Machine-learning estimates, not calculations

surrogate r²SCAN+rVV10 predicts that Cmcm SrSn(010) on Pnma Pt3Ge2(100) has a work of separation per unit area of 2 J/m^2.
surrogate r²SCAN+rVV10 predicts that Rb2O(111) with a tetragonal MoO2(100) overlayer (remark: this method failed a lab check: work of separation) has a work of separation per unit area of 0.7 J/m^2.
surrogate r²SCAN+rVV10 predicts that I41/amd Sn(101) on Fm-3m TbAs(100) has a work of separation per unit area of 0.9 J/m^2.
surrogate r²SCAN+rVV10 predicts that SrSn(111) with a Zr2Si(101) overlayer has a work of separation per unit area of 1.6 J/m^2.
surrogate r²SCAN+rVV10 gives P63/mmc NbSe2(0001) on I4/mmm TiH2(101) a work of separation per unit area of 1.2 J/m^2.
surrogate r²SCAN+rVV10 predicts that Ba2ZnSb2(110) with a ScPO4(100) overlayer has a work of separation per unit area of 0.5 J/m^2.
surrogate r²SCAN+rVV10 predicts that Fm-3m LiI(100) on Cmce Ba2PdF6(100) has a work of separation per unit area of 0.9 J/m^2.
surrogate r²SCAN+rVV10 predicts that P63/mcm Nb5N6(10-10) on Pm-3m TiIr3(100) has a work of separation per unit area of 4.7 J/m^2.
surrogate r²SCAN+rVV10 predicts that Na2S(111) with a K2PdCl4(100) overlayer has a work of separation per unit area of 0.5 J/m^2.
surrogate r²SCAN+rVV10 predicts that Nb2GaC(0001) with a CoPt(101) overlayer has a work of separation per unit area of 5.2 J/m^2.
surrogate r²SCAN+rVV10 predicts that KErTe2(10-11) with an InGaN2(110) [wurtzite (10-10)] overlayer has a work of separation per unit area of 0.8 J/m^2.
surrogate r²SCAN+rVV10 predicts that P63/mmc Ti(0001) on I41/amd HfSiO4(100) (remark: this method failed a lab check: work of separation) has a work of separation per unit area of 2 J/m^2.
surrogate r²SCAN+rVV10 gives Sb(0001)/LiF(001) (remark: this method failed a lab check: a work of adhesion's change between two substrates) an interface separation energy of 0.2 J/m^2.
surrogate r²SCAN+rVV10 gives Sc2Se3(001) with an YH2(110) overlayer (remark: this method failed a lab check: work of separation) a work of separation per unit area of 1.3 J/m^2.
surrogate r²SCAN+rVV10 gives MnF2(101) with a Fe(110) overlayer (remark: this method failed a lab check: work of separation) a work of separation per unit area of 1.2 J/m^2.
surrogate r²SCAN+rVV10 predicts that ThN(100) with a Ta4AlC3(0001) overlayer has a work of separation per unit area of 2.5 J/m^2.
surrogate r²SCAN+rVV10 predicts that P4/mbm YB4(001) on R-3c AlF3(01-12) (remark: this method failed a lab check: work of separation) has a work of separation per unit area of 1.6 J/m^2.
surrogate r²SCAN+rVV10 gives tetragonal GeO2(100) with an OsAl2(110) overlayer a work of separation per unit area of 1.7 J/m^2.
surrogate r²SCAN+rVV10 gives SrCuAs(10-12) with a cubic SrZrO3(110) overlayer a work of separation per unit area of 1.4 J/m^2.
surrogate r²SCAN+rVV10 predicts that TaB2(10-12) with a Ni3P(100) overlayer has a work of separation per unit area of 4.2 J/m^2.
surrogate r²SCAN+rVV10 gives Sn(100)/YF3(111) (remark: this method failed a lab check: a work of adhesion's change between two substrates) an interface separation energy of 0.3 J/m^2.
surrogate r²SCAN+rVV10 predicts that Ni(111)/VB(111) (remark: this method has passed no lab check, and failed one on pairs that react) has an interface separation energy of 5 J/m^2.
surrogate r²SCAN+rVV10 predicts that Pnnm Pd2B(101) on Pnna BiNbO4(010) (remark: this method failed a lab check: work of separation) has a work of separation per unit area of 0.9 J/m^2.
surrogate r²SCAN+rVV10 gives Ti(0001) on W5Si3(101) (W5Si3 structure) (remark: this method has passed no lab check, and failed one on pairs that react) an interface separation energy of 4.9 J/m^2.
surrogate r²SCAN+rVV10 predicts that Hf5Al3N(0001) with a Nb(110) overlayer has a work of separation per unit area of 4 J/m^2.
surrogate r²SCAN+rVV10 gives LaZn5(10-10) with a TaN(10-10) [P-6m2] overlayer a work of separation per unit area of 2.2 J/m^2.
surrogate r²SCAN+rVV10 gives I4/mcm TlInTe2(110) on I-42d CuInSe2(101) a work of separation per unit area of 0.5 J/m^2.
surrogate r²SCAN+rVV10 predicts that CaBr2(010) with a CuInSe2(110) overlayer has a work of separation per unit area of 0.3 J/m^2.
surrogate r²SCAN+rVV10 predicts that RbTbSe2(0001) with a PtS(101) overlayer has a work of separation per unit area of 0.4 J/m^2.
surrogate r²SCAN+rVV10 gives Sn(110) with a WN(0001) overlayer a work of separation per unit area of 3.4 J/m^2.
surrogate r²SCAN+rVV10 predicts that P-421c Pd4S(110) on Fd-3m C(111) (remark: this method failed a lab check: work of separation) has a work of separation per unit area of 4 J/m^2.
surrogate r²SCAN+rVV10 gives Os(0001)/ZrN(110) (remark: this method has passed no lab check, and failed one on pairs that react) an interface separation energy of 3.8 J/m^2.